V2CaSiO8 (P-3, No. 147); ML-r2SCAN; hole mass 2.9 m_e
AlInO4 (I41md, No. 109); ML-r2SCAN+U; hole mass 1.8 m_e
AgPN2 (I-42d, No. 122); ML-r2SCAN; hole mass 1.5 m_e
Ag2MnNa2K3Sb3 (P4/nmm, No. 129); ML-r2SCAN+rVV10; hole mass 0.8 m_e
Ag2ZnSnTe2S2 (C2); ML-r2SCAN+rVV10; hole mass 0.6 m_e
C5H5ZnN4 (Pca21, No. 29); ML-r2SCAN+rVV10; hole mass 8 m_e
Hg2BaRb2S4 (P2/c, No. 13); ML-r2SCAN+rVV10; hole mass 1.9 m_e
C9H10EuGe3O9 (P-1, No. 2); ML-r2SCAN+rVV10; hole mass 19 m_e
BiSnF5 (P21/c); ML-r2SCAN+U+rVV10; hole mass 3.2 m_e
InSmS3 (Pmc21, No. 26); ML-r2SCAN; hole mass 1.2 m_e
SnMnBa2O6 (Fm-3m, No. 225); ML-r2SCAN+U+rVV10; mean hole mass 2.0 mₑ
LiFr2As (Cmcm, No. 63); ML-r2SCAN+rVV10; hole mass 2.3 m_e
RbCs2Ge6Te9 (P2/m, No. 10); ML-r2SCAN+rVV10; hole mass 1.4 m_e
Cs2VBr5Cl (I4mm); ML-r2SCAN+U; hole mass 2.6 m_e
UAg2Ba2Se5 (C2/m, No. 12); ML-r2SCAN+rVV10; hole mass 1.4 m_e
K4UO2(CO3)3 (C2/c); ML-r2SCAN; hole mass 19 m_e
NaNb6Cl19 (Pmma); ML-r2SCAN+rVV10; hole mass 5 m_e
RhCuInHfF12 (P63/mmc, No. 194); ML-r2SCAN; hole mass 21 m_e
Fr5Br4Cl (Immm); ML-r2SCAN+rVV10; hole mass 3 m_e
C7H6N4S (I41/a, No. 88); ML-r2SCAN+rVV10; hole mass 8 m_e
Sr2LaBiCu2O7 (Ima2); ML-r2SCAN; hole mass 0.5 m_e
Zn10Mg5Te9S6 (P-1, No. 2); ML-r2SCAN+rVV10; hole mass 0.7 m_e
GeSn2O3 (Pnn2, No. 34); ML-r2SCAN; hole mass 0.7 m_e
Be3ZnH8O8 (R-3); ML-r2SCAN+U+rVV10; hole mass 6 m_e